{"compound": "amorphous Hf53Mg47 oxynitride with 52% N", "method": "ML-r2SCAN+rVV10", "remark": "a learned potential made the glass", "formation energy per atom [eV per atom]": -2.34}
{"compound": "amorphous La2O3–ZrO2–P2O5 (40.5 mol% La2O3, 41.3 mol% ZrO2, 18.3 mol% P2O5)", "method": "ML-r2SCAN+rVV10", "remark": "a learned potential made the glass", "formation energy per atom [eV per atom]": -3.51}
{"compound": "amorphous La2O3-Ta2O5 (molar ratio 81:19)", "method": "ML-r2SCAN+rVV10", "remark": "a learned potential made the glass", "formation energy per atom [eV per atom]": -3.62}
{"compound": "amorphous B0.75La0.25O0.64N0.57", "method": "ML-r2SCAN+rVV10", "remark": "a learned potential made the glass", "formation energy per atom [eV per atom]": -2.05}
{"compound": "amorphous Se55Ti35Sb10", "method": "ML-r2SCAN+rVV10", "remark": "a learned potential made the glass", "formation energy per atom [eV per atom]": -0.89}
{"compound": "amorphous Ta2O5–Al2O3–SiO2 (37 mol% Ta2O5, 31.1 mol% Al2O3, 31.9 mol% SiO2)", "method": "ML-r2SCAN+rVV10", "remark": "a learned potential made the glass", "formation energy per atom [eV per atom]": -3.05}
{"compound": "amorphous BaO–Al2O3–TiO2 (60.3 mol% BaO, 28.2 mol% Al2O3, 11.5 mol% TiO2)", "method": "ML-r2SCAN+rVV10", "remark": "a learned potential made the glass", "formation energy per atom [eV per atom]": -3.23}
{"compound": "amorphous As82Te18", "method": "ML-r2SCAN+rVV10", "remark": "a learned potential made the glass", "formation energy per atom [eV per atom]": 0.13}
{"compound": "amorphous Hf57Si36Pb7 oxynitride with 38% N", "method": "ML-r2SCAN+rVV10", "remark": "a learned potential made the glass", "formation energy per atom [eV per atom]": -2.56}
{"compound": "amorphous Al34Zr22Si22B22 oxide", "method": "ML-r2SCAN+rVV10", "remark": "a learned potential made the glass", "formation energy per atom [eV per atom]": -3.09}
{"compound": "amorphous Ta72Ni28 oxide", "method": "ML-r2SCAN+rVV10", "remark": "a learned potential made the glass", "formation energy per atom [eV per atom]": -2.82}
{"compound": "amorphous Si85Mo10P5 oxide", "method": "ML-r2SCAN+rVV10", "remark": "a learned potential made the glass", "formation energy per atom [eV per atom]": -2.87}
{"compound": "amorphous SiO2–SnO2–Ga2O3–Al2O3 (60.8 mol% SiO2, 28.7 mol% SnO2, 8.8 mol% Ga2O3, 1.7 mol% Al2O3)", "method": "ML-r2SCAN+rVV10", "remark": "a learned potential made the glass", "formation energy per atom [eV per atom]": -2.45}
{"compound": "amorphous Si67Ta20Al13 oxide", "method": "ML-r2SCAN+rVV10", "remark": "a learned potential made the glass", "formation energy per atom [eV per atom]": -2.98}
{"compound": "amorphous Co80Fe12Mg8", "method": "ML-r2SCAN meta-GGA", "remark": "a learned potential made the glass", "formation energy per atom [eV per atom]": 0.07}
{"compound": "amorphous Ge13Si8Te47Se32", "method": "ML-r2SCAN+rVV10", "remark": "a learned potential made the glass", "formation energy per atom [eV per atom]": -0.07}